Surrogate-model predictions

surrogate HSE06 gives a C_i interstitial next to interstitial O in β-Si3N4 (remark: shallow levels aren't counted) an energy of the +1/0 transition below the conduction band bottom of 4.61 eV. ML-estimated HSE06 predicts that the C interstitial and one Nb atom in place of a host Hf atom side by side in monoclinic HfO2 (P21/c) (remark: shallow levels aren't counted) has a -1/-2 thermodynamic level below the CBM of 1.2 eV.